crystal  space group  case  method  formation energy [eV]
tetragonal Pb5Se7  No. 123  V(Pb)⁰ defect, Pb-rich  ML-r2SCAN+rVV10  1.77
orthorhombic Au3KGeS4  No. 19  V(S)⁰ defect, S-rich  ML-r2SCAN meta-GGA  1.55
tetragonal Nd4Si2O7Te3  No. 141  V(Si)⁰ defect, Si-rich  ML-r2SCAN meta-GGA  8.01
tetragonal Pt5MgAs  No. 123  V(As)⁰ defect, As-rich  ML-r2SCAN meta-GGA  3.40
triclinic BeZnSi2Ag4O8  No. 2  V(Si)⁰ defect, Si-rich  ML-r2SCAN+rVV10  11.81
rhombohedral Pt3Cu3S8  No. 166  V(Cu)⁰ defect, Cu-rich  ML-r2SCAN meta-GGA  1.29
orthorhombic AlGdO3  No. 62  V(O)⁰ defect, O-rich  ML-r2SCAN meta-GGA  7.00
monoclinic Au2Zn2O3  No. 15  V(O)⁰ defect, O-rich  ML-r2SCAN+rVV10  2.50
monoclinic MgHBO2  No. 5  V(O)⁰ defect, O-rich  ML-r2SCAN meta-GGA  6.01
orthorhombic Ga7Pt12Sr2  No. 71  V(Ga)⁰ defect, Ga-rich  ML-r2SCAN meta-GGA  1.87
tetragonal Al11S16  No. 115  V(S)⁰ defect, S-rich  ML-r2SCAN meta-GGA  2.28
tetragonal Al6WTi  No. 123  V(W)⁰ defect, W-rich  ML-r2SCAN meta-GGA  1.81
cubic In3Rh4Zr4Te  No. 215  V(In)⁰ defect, In-rich  ML-r2SCAN meta-GGA  2.80
triclinic ZrBa4N4  No. 2  V(N)⁰ defect, N-rich  ML-r2SCAN meta-GGA  2.38
orthorhombic Sc5NS4  No. 71  V(N)⁰ defect, N-rich  ML-r2SCAN meta-GGA  3.86
monoclinic Cu2SiTe3  No. 9  V(Cu)⁰ defect, Cu-rich  ML-r2SCAN meta-GGA  -0.06
orthorhombic SnGeBi2S4  No. 25  V(Bi)⁰ defect, Bi-rich  ML-r2SCAN meta-GGA  0.35
hexagonal Mn5Rh2  No. 194  V(Rh)⁰ defect, Rh-rich  ML-r2SCAN meta-GGA  2.19
monoclinic Sn4AlGaNa2  No. 4  V(Sn)⁰ defect, Sn-rich  ML-r2SCAN meta-GGA  1.47
Ni3RhSi4  Pm  neutral Ni vacancy, Ni-rich  ML-DFT (PBEsol)  1.89
Mg6PtAu2  Immm  neutral Mg vacancy, Mg-rich  ML-r2SCAN meta-GGA  1.20
Y4SbS3  P63/mmc  neutral S vacancy, S-rich  ML-r2SCAN meta-GGA  4.68
CaMoO4  I41/a  neutral O vacancy, O-rich  ML-HSE06 hybrid DFT  5.13
SrMg2Zn9Sb2Pd7  P4mm  neutral Zn vacancy, Zn-rich  ML-r2SCAN meta-GGA  0.65